Machine-learning estimates, not calculations

We ran ML-estimated HSE06 on Sc on In's site next to Si on In's site in bixbyite In2O3 (Ia-3) (remark: shallow levels aren't counted) and found that its (+2/+1) CTL above the VBM is 0.52 eV.
When a defect pair of C-site P and Si-site Co in beta-carborundum is calculated with ML-estimated HSE06 (remark: shallow levels aren't counted), the (+2/+1) CTL above the VBM is 0.28 eV.
We ran ML-HSE06 on a defect pair of a Hf interstitial and Hf-site Ti in monoclinic hafnium dioxide (No. 14) (remark: shallow levels aren't counted) and found that its (+3/+2) CTL above the VBM is 3.13 eV.